Learned estimates of DFT results for known or invented materials (not first-principles results):

Crystal & Theory & Unrelaxed work of separation [J/m²] \\
\hline
PdBi2–single-layer Sb2Te3 interface & ML-r2SCAN+rVV10 & 0.37 \\
Au(100)–single-layer SnO interface & ML-r2SCAN+rVV10 & 1.31 \\